ordered Rb₀.₂₅K₀.₂₅Na₀.₅I [P2/m], substitutional Li on the I site, in the growth that favours it most by ML-r2SCAN+rVV10 with HSE06 band edges (remark: further charges may be stable) => E_form (EF at midgap) 1.16 eV
CuTc electrode on amorphous ZrO₂, interfacial oxygen 2 nm⁻² by ML-DFT-r2SCAN (remark: a learned potential made the glass; this method failed a lab check) => metal gate effective work function 4.40 eV
NaSrGaO₃ [P1̄] by ML-DFT-r2SCAN => bulk modulus B0 74 GPa
NiW₂O₇ [P1], neutral vacancy on the O sublattice, O-rich by ML-r2SCAN+U => formation energy E_f 3.80 eV